Estimates from a network trained on simulations (not first-principles results)

| Crystal | Space group | System | Functional | Remark | Result |
|---|---|---|---|---|---|
| Be2Ge8Se9S9 | P21 | temperature: 300 | ML-r²SCAN | - | r2SCAN-BTE orientationally averaged lattice thermal conductivity at 300 K in the isotopically pure limit 2.77 W/(m K) |
| Ca2H12K2Rb4Si | Amm2 | - | ML-r2SCAN+rVV10 | - | compression modulus 19.0 GPa |
| film of tetragonal VNi3(001) on orthorhombic InGaN2(100) [wurtzite (11-20)] | - | - | ML-r2SCAN+rVV10 with HSE06 band edges | this method failed a lab check | Schottky barrier to the conduction band -0.21 eV |
| CdMg2Se3 | Cc | - | ML-r2SCAN and r2SCAN+rVV10 | - | εs 7.5 |